ML estimates for possibly hypothetical materials (not calculations)

Q: What does ML-r2SCAN+rVV10 give for LiIn15Te20Se2 (R-3m)?
A: The largest frequency gap in the phonon band structure is 6 cm-1.